{"compound": "Ra₂OsS₆", "space_group": "Pmmn", "method": "ML-r²SCAN shifted to the HSE06 gap", "predicted onset above band gap [eV]": 0.134}
{"compound": "TcC₃O₃Cl", "space_group": "I4̄3m", "method": "ML-r²SCAN+rVV10 shifted to the HSE06 gap", "predicted onset above band gap [eV]": 0.020}
{"compound": "RhV3O9", "space_group": "C2/c", "method": "ML-r²SCAN shifted to the HSE06 gap", "predicted onset above band gap [eV]": 0.137}
{"compound": "LiPr2OsO6", "space_group": "P21/c", "method": "ML-r²SCAN shifted to the HSE06 gap", "remark": "4f levels left out", "predicted onset above band gap [eV]": 0.182}
{"compound": "TeS2O6", "space_group": "R3", "method": "ML-r²SCAN+rVV10 shifted to the HSE06 gap", "predicted onset above band gap [eV]": 0.105}
{"compound": "BaBeSi₂S₆", "space_group": "I4/mcm", "method": "ML-r²SCAN+rVV10 shifted to the HSE06 gap", "predicted onset above band gap [eV]": 0.440}
{"compound": "K₂SrSnSe₄", "space_group": "P2/m", "method": "ML-r²SCAN+rVV10 shifted to the HSE06 gap", "predicted onset above band gap [eV]": 0.247}
{"compound": "RbCoVCl₆", "space_group": "C2", "method": "ML-r²SCAN+U+rVV10 shifted to the HSE06 gap", "predicted onset above band gap [eV]": 0.106}